Na2HfCl6 (sodium hexachlorohafnate) [P42/mnm], (210) face / ML-r2SCAN+rVV10 / ionization energy 7.70 eV